# ML estimates for known or invented materials (not first-principles results)

When the In₀.₁₈₇₅Ga₀.₈₁₂₅As₀.₆₈₇₅Sb₀.₃₁₂₅–Al₀.₃₁₂₅In₀.₆₈₇₅As heterointerface grown on InP(001) is calculated with ML-HSE06+SOC (remark: this method failed a lab check), the valence-band edge of In₀.₁₈₇₅Ga₀.₈₁₂₅As₀.₆₈₇₅Sb₀.₃₁₂₅ above that of In₀.₆₈₇₅Al₀.₃₁₂₅As is 0.42 eV. We ran ML-HSE06+SOC on In0.5Ga0.5As/Al0.625Ga0.375As0.6875Sb0.3125 on AlSb(001) (remark: this method failed a lab check) and found that its valence-band edge of In₀.₅Ga₀.₅As above that of Al₀.₆₂₅Ga₀.₃₇₅As₀.₆₈₇₅Sb₀.₃₁₂₅ is 0.01 eV. When In0.3125Ga0.6875As0.5P0.5/In0.125Al0.875As on GaAs(001) is calculated with ML-HSE06+SOC (remark: this method failed a lab check), the valence-band edge of In₀.₃₁₂₅Ga₀.₆₈₇₅As₀.₅P₀.₅ above that of In₀.₁₂₅Al₀.₈₇₅As is 0.24 eV. We ran ML-HSE06+SOC on the In₀.₅₆₂₅Al₀.₄₃₇₅As₀.₆₈₇₅Sb₀.₃₁₂₅–InAs heterointerface grown on InAs(001) (remark: this method failed a lab check) and found that its valence-band edge of In₀.₅₆₂₅Al₀.₄₃₇₅As₀.₆₈₇₅Sb₀.₃₁₂₅ above that of InAs is 0.10 eV. When the GaSb–Ga₀.₈₁₂₅Al₀.₁₈₇₅As heterointerface grown on Ge(001) is calculated with ML-HSE06+SOC (remark: this method failed a lab check), the valence-band edge of GaSb above that of Al₀.₁₈₇₅Ga₀.₈₁₂₅As is 1.24 eV. We ran ML-HSE06+SOC on the In₀.₆₂₅Al₀.₀₆₂₅Ga₀.₃₁₂₅P–In₀.₈₇₅Ga₀.₁₂₅As₀.₅₆₂₅P₀.₄₃₇₅ heterointerface grown on InP(001) (remark: this method failed a lab check) and found that its valence-band edge of In₀.₆₂₅Al₀.₀₆₂₅Ga₀.₃₁₂₅P above that of In₀.₈₇₅Ga₀.₁₂₅As₀.₅₆₂₅P₀.₄₃₇₅ is -0.21 eV. We ran ML-HSE06+SOC on the ZnSe–AlSb₀.₀₆₂₅P₀.₉₃₇₅ heterointerface grown on In₀.₄₂₅Ga₀.₅₇₅As(001) (remark: this method failed a lab check) and found that its valence-band edge of ZnSe above that of AlP₀.₉₃₇₅Sb₀.₀₆₂₅ is -0.38 eV. When the GaSb–In₀.₆₂₅Al₀.₁₂₅Ga₀.₂₅As₀.₆₈₇₅Sb₀.₃₁₂₅ heterointerface grown on InAs(110) is calculated with ML-HSE06+SOC (remark: this method failed a lab check), the valence-band edge of GaSb above that of In₀.₆₂₅Al₀.₁₂₅Ga₀.₂₅As₀.₆₈₇₅Sb₀.₃₁₂₅ is 0.41 eV. We ran ML-HSE06+SOC on the Ga₀.₉₃₇₅Al₀.₀₆₂₅Sb–GaSb heterointerface grown on In₀.₇₅Ga₀.₂₅Sb(001) (remark: this method failed a lab check) and found that its valence-band edge of Al₀.₀₆₂₅Ga₀.₉₃₇₅Sb above that of GaSb is -0.03 eV. We ran ML-HSE06+SOC on In0.0625Ga0.9375As/GaP0.6875Sb0.3125 on GaAs(001) (remark: this method failed a lab check) and found that its valence-band edge of In₀.₀₆₂₅Ga₀.₉₃₇₅As above that of GaP₀.₆₈₇₅Sb₀.₃₁₂₅ is -0.14 eV. When the ZnSe–Ga₀.₅₆₂₅In₀.₄₃₇₅P heterointerface grown on GaAs(001) is calculated with ML-HSE06+SOC (remark: this method failed a lab check), the valence-band edge of ZnSe above that of In₀.₄₃₇₅Ga₀.₅₆₂₅P is -0.41 eV. We ran ML-HSE06+SOC on MgS0.4375Te0.5625/CdTe on ZnTe(110) (remark: this method failed a lab check) and found that its valence-band edge of MgS₀.₄₃₇₅Te₀.₅₆₂₅ above that of CdTe is -1.17 eV. We ran ML-HSE06+SOC on the Al₀.₅Ga₀.₅As₀.₇₅P₀.₂₅–AlP₀.₁₈₇₅As₀.₈₁₂₅ heterointerface grown on GaAs(001) (remark: this method failed a lab check) and found that its valence-band edge of Al₀.₅Ga₀.₅As₀.₇₅P₀.₂₅ above that of AlAs₀.₈₁₂₅P₀.₁₈₇₅ is 0.29 eV. When the In₀.₂₅Al₀.₇₅As₀.₃₁₂₅P₀.₆₈₇₅–GaAs heterointerface grown on InP(001) is calculated with ML-HSE06+SOC (remark: this method failed a lab check), the valence-band edge of In₀.₂₅Al₀.₇₅As₀.₃₁₂₅P₀.₆₈₇₅ above that of GaAs is -0.64 eV. When the In₀.₈₇₅Al₀.₁₂₅As₀.₈₁₂₅Sb₀.₁₈₇₅–Ga₀.₂₅Al₀.₇₅Sb heterointerface grown on ZnSe(001) is calculated with ML-HSE06+SOC (remark: this method failed a lab check), the valence-band edge of In₀.₈₇₅Al₀.₁₂₅As₀.₈₁₂₅Sb₀.₁₈₇₅ above that of Al₀.₇₅Ga₀.₂₅Sb is -0.31 eV. When the Ge₀.₉₀₆₂₅Si₀.₀₉₃₇₅–Ge₀.₇₅Si₀.₂₅ heterointerface grown on Si(001) is calculated with ML-HSE06+SOC (remark: this method failed a lab check), the valence-band edge of Si₀.₀₉₃₇₅Ge₀.₉₀₆₂₅ above that of Si₀.₂₅Ge₀.₇₅ is 0.17 eV. We ran ML-HSE06+SOC on the In₀.₁₈₇₅Al₀.₀₆₂₅Ga₀.₇₅As–GaAs₀.₁₈₇₅P₀.₅Sb₀.₃₁₂₅ heterointerface grown on In₀.₃₁₂₅Ga₀.₆₈₇₅As(001) (remark: this method failed a lab check) and found that its valence-band edge of In₀.₁₈₇₅Al₀.₀₆₂₅Ga₀.₇₅As above that of GaAs₀.₁₈₇₅P₀.₅Sb₀.₃₁₂₅ is -0.21 eV. We ran ML-HSE06+SOC on the GaSb–Al₀.₅In₀.₅As heterointerface grown on InP(001) (remark: this method failed a lab check) and found that its valence-band edge of GaSb above that of In₀.₅Al₀.₅As is 1.15 eV. When the Al₀.₂₅In₀.₇₅As–InSb₀.₃₁₂₅P₀.₆₈₇₅ heterointerface grown on InP(001) is calculated with ML-HSE06+SOC (remark: this method failed a lab check), the valence-band edge of In₀.₇₅Al₀.₂₅As above that of InP₀.₆₈₇₅Sb₀.₃₁₂₅ is -0.37 eV. When the Sn₀.₁₂₅Si₀.₈₇₅–In₀.₄₃₇₅Al₀.₅₆₂₅As₀.₃₇₅P₀.₆₂₅ heterointerface grown on AlAs(110) is calculated with ML-HSE06+SOC (remark: this method failed a lab check), the valence-band edge of Si₀.₈₇₅Sn₀.₁₂₅ above that of In₀.₄₃₇₅Al₀.₅₆₂₅As₀.₃₇₅P₀.₆₂₅ is 0.60 eV. When the Ga₀.₈₇₅Al₀.₁₂₅N–In₀.₂₅Al₀.₄₃₇₅Ga₀.₃₁₂₅N heterointerface grown on In₀.₀₆₂₅Ga₀.₉₃₇₅N(0001) is calculated with ML-HSE06+SOC (remark: this method failed a lab check), the valence-band edge of Al₀.₁₂₅Ga₀.₈₇₅N above that of In₀.₂₅Al₀.₄₃₇₅Ga₀.₃₁₂₅N is -0.04 eV. When the In₀.₁₂₅Al₀.₂₅Ga₀.₆₂₅Sb–In₀.₃₁₂₅Al₀.₅₆₂₅Ga₀.₁₂₅Sb heterointerface grown on GaSb(001) is calculated with ML-HSE06+SOC (remark: this method failed a lab check), the valence-band edge of In₀.₁₂₅Al₀.₂₅Ga₀.₆₂₅Sb above that of In₀.₃₁₂₅Al₀.₅₆₂₅Ga₀.₁₂₅Sb is 0.08 eV. When In0.1875Al0.1875Ga0.625Sb/In0.25Al0.75As0.6875Sb0.3125 on AlSb(001) is calculated with ML-HSE06+SOC (remark: this method failed a lab check), the valence-band edge of In₀.₁₈₇₅Al₀.₁₈₇₅Ga₀.₆₂₅Sb above that of In₀.₂₅Al₀.₇₅As₀.₆₈₇₅Sb₀.₃₁₂₅ is 0.44 eV. When the In₀.₃₁₂₅Ga₀.₆₈₇₅As₀.₃₁₂₅Sb₀.₆₈₇₅–GaSb₀.₄₃₇₅As₀.₅₆₂₅ heterointerface grown on GaSb(001) is calculated with ML-HSE06+SOC (remark: this method failed a lab check), the valence-band edge of In₀.₃₁₂₅Ga₀.₆₈₇₅As₀.₃₁₂₅Sb₀.₆₈₇₅ above that of GaAs₀.₅₆₂₅Sb₀.₄₃₇₅ is -0.01 eV. We ran ML-HSE06+SOC on InAs0.875Sb0.125/AlP on ZnTe(001) (remark: this method failed a lab check) and found that its valence-band edge of InAs₀.₈₇₅Sb₀.₁₂₅ above that of AlP is 0.66 eV. We ran ML-HSE06+SOC on GaAs0.625Sb0.375/Al0.25Ga0.75As0.125Sb0.875 on InP(110) (remark: this method failed a lab check) and found that its valence-band edge of GaAs₀.₆₂₅Sb₀.₃₇₅ above that of Al₀.₂₅Ga₀.₇₅As₀.₁₂₅Sb₀.₈₇₅ is -0.32 eV. We ran ML-HSE06+SOC on the In₀.₂₅Al₀.₆₈₇₅Ga₀.₀₆₂₅P–Ga₀.₈₁₂₅Al₀.₁₈₇₅P heterointerface grown on GaAs₀.₀₆₂₅P₀.₉₃₇₅(001) (remark: this method failed a lab check) and found that its valence-band edge of In₀.₂₅Al₀.₆₈₇₅Ga₀.₀₆₂₅P above that of Al₀.₁₈₇₅Ga₀.₈₁₂₅P is -0.17 eV. We ran ML-HSE06+SOC on the Cd₀.₅Mg₀.₅S₀.₉₃₇₅Te₀.₀₆₂₅–Ga₀.₉₃₇₅In₀.₀₆₂₅P heterointerface grown on InP(001) (remark: this method failed a lab check) and found that its valence-band edge of Cd₀.₅Mg₀.₅S₀.₉₃₇₅Te₀.₀₆₂₅ above that of In₀.₀₆₂₅Ga₀.₉₃₇₅P is -1.24 eV. When the Zn₀.₆₈₇₅Mg₀.₃₁₂₅S₀.₁₈₇₅Se₀.₈₁₂₅–Zn₀.₅₆₂₅Cd₀.₄₃₇₅S₀.₃₁₂₅Se₀.₆₈₇₅ heterointerface grown on MgSe(110) is calculated with ML-HSE06+SOC (remark: this method failed a lab check), the valence-band edge of Zn₀.₆₈₇₅Mg₀.₃₁₂₅S₀.₁₈₇₅Se₀.₈₁₂₅ above that of Zn₀.₅₆₂₅Cd₀.₄₃₇₅S₀.₃₁₂₅Se₀.₆₈₇₅ is -0.15 eV. When the In₀.₃₁₂₅Ga₀.₆₈₇₅As₀.₀₆₂₅Sb₀.₉₃₇₅–AlSb heterointerface grown on InP(001) is calculated with ML-HSE06+SOC (remark: this method failed a lab check), the valence-band edge of In₀.₃₁₂₅Ga₀.₆₈₇₅As₀.₀₆₂₅Sb₀.₉₃₇₅ above that of AlSb is 0.53 eV. When the Al₀.₈₇₅In₀.₁₂₅N–Ga₀.₈₇₅Al₀.₁₂₅N heterointerface grown on GaN(101̄0) is calculated with ML-HSE06+SOC (remark: this method failed a lab check), the valence-band edge of In₀.₁₂₅Al₀.₈₇₅N above that of Al₀.₁₂₅Ga₀.₈₇₅N is -0.37 eV. We ran ML-HSE06+SOC on the Mg₀.₆₂₅Zn₀.₃₇₅S–ZnSe heterointerface grown on HgBi(001) (remark: this method failed a lab check) and found that its valence-band edge of Zn₀.₃₇₅Mg₀.₆₂₅S above that of ZnSe is -1.01 eV.